These calculated values have been blurred a little, so none is exact.

Entry for Au migration by the interstitial mechanism in Sc2O3 (Ia-3, bixbyite, charge -1) (remark: In r2SCAN a form with the displaced host atom further from the guest, or the host further rearranged, lies up to 0.8 eV below the lowest compact form): approximate HSE06 ΔE_m for 3D migration = 1.1 eV.
This section concerns magnesium hopping between interstitial positions in ZnTe (q = +2), whose ΔE_m for 3D migration in approximate HSE06 is 0.6 eV.
For the aluminum–vacancy pair moving on the zinc sublattice in ZnO (q = -1), approximate HSE06 gives the barrier to migration along the (0 0 1) plane as about 2.0 eV.
In the case of Pd migration by the vacancy mechanism in Mo (Im-3m, bcc, on Mo's site, paired with a vacancy of Mo), the ΔE_m for 3D migration from approximate r2SCAN is about 1.39 eV.
The approximate HSE06 result for the ΔE_m for 3D migration of platinum hopping between interstitial positions in rhombohedral LaAlO3 (R-3c, q = +2) is about 3.78 eV.
Q: What is the approximate HSE06 migration energy along [0 0 1] for tin hopping between interstitial positions in α-quartz GeO2 (P3121, q = +4) (remark: r2SCAN's barrier changed by -0.35 eV from the smaller supercell to the larger, so it may not be converged in the cell's size)? A: about 1.09 eV.
With exchange and correlation described by approximate HSE06, the barrier to migration along the (0 0 1) plane for O migration by the interstitial mechanism in GaN (P63mc, wurtzite, charge 0) is about 1.70 eV.
Going by approximate HSE06, the migration energy along [0 0 1] for Ta migration by the interstitial mechanism in Al2O3 (C2/m, θ-phase, charge +2, unpaired electrons: 1) should be about 1.3 eV.
Approximate HSE06 migration energy along [0 0 1] for the sulfur–vacancy pair moving on the oxygen sublattice in polar orthorhombic HfO2 (Pca21, q = +2): 1.75 eV.
